# Values estimated by a neural network for real and hypothetical materials

According to ML-r²SCAN+rVV10, ThRb5CsICl9 (space group No. 1) has a me* of 14.6 mₑ.